1. SiMgYOx glass (Si:Mg:Y = 55:31:14): ML-r2SCAN+rVV10 (remark: a learned potential made the glass) ΔE_f -3.12 eV/atom
2. glassy Fe–Hf–Si (78 at.% Fe, 14 at.% Hf and 8 at.% Si): ML-r2SCAN (remark: a learned potential made the glass) ΔE_f -0.01 eV/atom
3. ScN(100) on a BAs(110) substrate: ML-r2SCAN+rVV10 with HSE06 band edges VBO (ScN relative to BAs) 0.43 eV
4. Ba8In2Zn (P4mm): ML-r2SCAN Drude plasma frequency 1.61 eV
5. Ga-Ta-Sc-O-N glass (cation ratio Ga:Ta:Sc = 55:33:12, N/(N+O) = 0.15): ML-HSE06 (remark: a learned potential made the glass) predicted E_gap (incl. tail states) 4.01 eV
6. trigonal Ti4Al2O (P-3m1): ML-PBEsol shear modulus 73 GPa
7. interface between Mg3La and a-Al2O3: ML-r2SCAN (remark: a learned potential made the glass; this method failed a lab check) effective work function 3.38 eV
8. hexagonal FeGa2N3 (P63), (10-10) surface plane, from the bulk band edges: ML-r2SCAN ionization potential (IP) 5.41 eV
9. orthorhombic SmTaB4 (Pbam), (010) surface plane: ML-r2SCAN r²SCAN ΔE_ads(S) -3.14 eV
10. tetragonal CaPtCO6 (P42nm): ML-r2SCAN+U effective mass of a hole (m*_h) 4.7 m0
11. orthorhombic SrScAgSe2S (Cmcm): ML-r2SCAN effective mass of a hole (m*_h) 0.67 m0
12. monoclinic Nd2IrRh (P21/m), neutral Rh monovacancy, Rh-rich chemical potentials: ML-r2SCAN formation energy E_f 1.30 eV
13. tetragonal HfNb4C4 (I4/m), (001) surface plane: ML-RPBE E_ad of S using RPBE -2.81 eV
14. trigonal BaMg5Sb4 (P-3m1): ML-HSE06 high-frequency dielectric constant 10.0
15. tetragonal ZnCu3Ge4Pt8Se16 (I-42m): ML-r2SCAN+rVV10 shear modulus 31.5 GPa
16. tetragonal NH4K5Zn4Si5S17 (I-4m2): ML-HSE06 predicted band gap 3.92 eV